Surrogate-model predictions

Ti2N(110) [P42/mnm]/RbSmO2(10-14) [R-3m] junction / surrogate r²SCAN+rVV10 (remark: this method failed a lab check: work of separation) / work of separation (WoS) 1.8 J/m2